# Approximate values from a learned model for real and hypothetical materials (not first-principles results)

Calculations on LaScO3(100) on top of Sr2Nb2O7(010), coincidence cell 2 with ML-r2SCAN+rVV10 with HSE06 band edges yield a valence offset (film less substrate) of 0.94 eV.
With ML-r2SCAN+rVV10 with HSE06 band edges, we obtain for Cu2SiS3(010) on top of Bi2In4S9(001), coincidence cell 2 a valence offset (film less substrate) of 1.01 eV.
With ML-r2SCAN+rVV10 with HSE06 band edges, we obtain for YF3(010) on top of As2Se3(010) a valence offset (film less substrate) of -5.03 eV.
Calculations on KBr(100) on top of tetragonal MoO3(001) with ML-r2SCAN+rVV10 with HSE06 band edges yield a valence offset (film less substrate) of 1.36 eV.
With ML-r2SCAN+rVV10 with HSE06 band edges, we obtain for CdZnTe2(100) [zincblende (110)] on top of CuGaSe2(101) a valence offset (film less substrate) of 0.03 eV.
With ML-r2SCAN+rVV10 with HSE06 band edges, we obtain for cubic C(100) on top of Mg2Sn(111) a valence offset (film less substrate) of -1.15 eV.
With ML-r2SCAN+rVV10 with HSE06 band edges, we obtain for Na3AgO2(001) on top of BeSe(110) a valence offset (film less substrate) of 2.39 eV.
With ML-r2SCAN+rVV10 with HSE06 band edges, we obtain for BeO(11-20) on top of RbDyS2(10-14) (remark: 4f levels left out) a valence offset (film less substrate) of -2.71 eV.
Calculations on P4/nmm WO3(001) on F-43m AgI(100) with ML-r2SCAN+rVV10 with HSE06 band edges yield a valence offset (film less substrate) of -2.05 eV.
Calculations on YCuO2(10-10) on top of orthorhombic CsPbBr3(010) with ML-r2SCAN+rVV10 with HSE06 band edges yield a valence offset (film less substrate) of -0.51 eV.
With ML-r2SCAN+rVV10 with HSE06 band edges, we obtain for NaInSe2(10-14) on top of cubic GaN(110), coincidence cell 3 a valence offset (film less substrate) of 0.25 eV.
With ML-r2SCAN+rVV10 with HSE06 band edges, we obtain for SnO(001) on top of CdZnTe2(001) [zincblende (100)] a valence offset (film less substrate) of 0.17 eV.
Calculations on ScAl3N4(010) [wurtzite (11-20)] on top of tetragonal GeO2(100) with ML-r2SCAN+rVV10 with HSE06 band edges yield a valence offset (film less substrate) of 1.32 eV.
With ML-r2SCAN+rVV10 with HSE06 band edges, we obtain for cubic GaN(110) on top of tetragonal HfO2(100), coincidence cell 2 a valence offset (film less substrate) of 1.64 eV.
Calculations on cubic BN(100) on top of GaAs(110) with ML-r2SCAN+rVV10 with HSE06 band edges yield a valence offset (film less substrate) of -1.78 eV.
With ML-r2SCAN+rVV10 with HSE06 band edges, we obtain for GaS(0001) on top of hexagonal GaN(10-10) a valence offset (film less substrate) of 0.23 eV.
With ML-r2SCAN+rVV10 with HSE06 band edges, we obtain for AuI(001) on top of Si(100) a valence offset (film less substrate) of -0.10 eV.
Calculations on InGaO3(10-12) on top of ZrSiO4(100) with ML-r2SCAN+rVV10 with HSE06 band edges yield a valence offset (film less substrate) of 0.13 eV.
Calculations on V2MoO8(010) on top of SrS(100) with ML-r2SCAN+rVV10 with HSE06 band edges yield a valence offset (film less substrate) of -1.32 eV.
With ML-r2SCAN+rVV10 with HSE06 band edges, we obtain for SrMg2As2(0001) on top of rhombohedral Al2O3(0001) a valence offset (film less substrate) of 4.12 eV.
Calculations on ScN(100) on top of MoSe2(0001) with ML-r2SCAN+rVV10 with HSE06 band edges yield a valence offset (film less substrate) of 0.79 eV.
Calculations on Fdd2 TiP2S6(100) on Fm-3m BaO(100) with ML-r2SCAN+rVV10 with HSE06 band edges yield a valence offset (film less substrate) of -1.34 eV.
Calculations on K2MgH4(001) on top of AlGaN2(100) [wurtzite (11-20)] with ML-r2SCAN+rVV10 with HSE06 band edges yield a valence offset (film less substrate) of -1.54 eV.
Calculations on MoSe2(0001) on top of 6H SiC(0001)A, coincidence cell 2 with ML-r2SCAN+rVV10 with HSE06 band edges yield a valence offset (film less substrate) of 0.37 eV.
Calculations on R-3m Sb2Te3(0001) on C2/c BiVO4(11-1) with ML-r2SCAN+rVV10 with HSE06 band edges yield a valence offset (film less substrate) of 1.66 eV.
Calculations on P4mm PbTiO3(210) on P42/mnm SnO2(100) with ML-r2SCAN+rVV10 with HSE06 band edges yield a valence offset (film less substrate) of 1.85 eV.
Calculations on RbYS2(10-14) on top of MgO(100) with ML-r2SCAN+rVV10 with HSE06 band edges yield a valence offset (film less substrate) of 1.30 eV.
Calculations on Ba2BiSbO6(01-12) on top of AgAlTe2(101) with ML-r2SCAN+rVV10 with HSE06 band edges yield a valence offset (film less substrate) of -0.62 eV.
Calculations on BaAgSb(0001) on top of CuGaSe2(110) with ML-r2SCAN+rVV10 with HSE06 band edges yield a valence offset (film less substrate) of 1.42 eV.
With ML-r2SCAN+rVV10 with HSE06 band edges, we obtain for Ho2O3(100) on top of rhombohedral Al2O3(01-12) (remark: 4f levels left out) a valence offset (film less substrate) of 0.95 eV.
With ML-r2SCAN+rVV10 with HSE06 band edges, we obtain for hexagonal MoS2(0001) on top of NaInS2(10-14) a valence offset (film less substrate) of 0.40 eV.
Calculations on La2Si2O7(011) on top of cubic BN(110) with ML-r2SCAN+rVV10 with HSE06 band edges yield a valence offset (film less substrate) of -0.06 eV.